ML estimates:

Calculations on ScTiFeCo3GaAl [R3m, #160] with ML-r²SCAN yield a largest atomic moment of 2.19 μB. Calculations on SrCaCuH5 [Ama2, #40] with ML-r²SCAN+rVV10 shifted to the HSE06 gap yield an efficiency of an ideal solar cell 0.5 μm thick by direct absorption of 2.6 %. Calculations on Pd4Au4Sb [I4/mmm, #139] with ML-r²SCAN yield an absorption of a small sphere in water (400 to 700 nm) of 19.7 μm²/μm³. Calculations on Sc3RhAu2 [P4/mmm, #123] with ML-r²SCAN yield a cohesive energy of 5.01 eV/atom. With ML-r²SCAN, we obtain for Li2CaGeO4 [Pmn2_1, #31] a vibrational free energy (600 K) of -24 meV/atom. With ML-r²SCAN, we obtain for Ba4FeIn3 [P4/mmm] a resistivity times mean free path along best axis of 20.9 ×10⁻¹⁶ Ω m². With ML-r²SCAN+rVV10 shifted to the HSE06 gap, we obtain for C29H29NO8S2 [P1, #1] a predicted onset above band gap of 0.040 eV. Calculations on Y3CoRh2 [P4/mmm, #123] with ML-r²SCAN yield a resistivity times mean free path along best axis of 19.0 ×10⁻¹⁶ Ω m². With ML-r²SCAN, we obtain for Mg8Ir2In [C2/m] a mean field temperature of 91 K. With ML-r²SCAN+U shifted to the HSE06 gap, we obtain for NaBaDyO4 [I4mm, #107] a birefringence at long wavelengths of 0.103. With ML-r²SCAN, we obtain for La2PtSi2 [C2/m] a reflectance (633 nm) of 45.7 %. Calculations on non-crystalline silicon zirconium oxynitride (Zr/(Si+Zr) = 0.23, N/(N+O) = 0.2) with ML-r²SCAN+rVV10 (remark: a learned potential made the glass) yield a mean coordination of the cations of 4.34. Calculations on MgSi(BO3)2 [R-3, #148] with ML-r²SCAN yield an electron polaron mass of 3.09 m_e. With ML-HSE06, we obtain for SrAgTiSbO6 [R3, #146] a predicted least direct gap of 3.50 eV. Calculations on NbNiPb2 [Pnma, #62] with ML-r²SCAN yield a reflectance (550 nm) of 53.2 %. Calculations on Mg8Be16Zn7SnS32 [I-42m, #121] with ML-HSEsol yield a density of 2.86 g/cm³.